ML estimates for possibly hypothetical materials (not calculations):

* Mg3Sn3Se4S2 in P-43m, no. 215: ML-r²SCAN+rVV10 electron band mass 0.4 m_0